Estimates, from a fitted model

# ML-estimated mean atomic volume [Å³]; ML-estimated coefficient of thermal conductivity [W/(m K)]
KBaFeTe3: 35.7, 0.88
Tm4IrRu: 22.8, 5.1
Ga2GeSe: 23.6, 5.3
Ti5C2Br9: 23.2, 1.40
ScO4Ir3: 11.49, 25.2
Ba2N7Br: 18.89, 1.93
Li10HoSi12: 16.54, 4.58
Cs2BaO (Fm-3m): 58.2, 1.53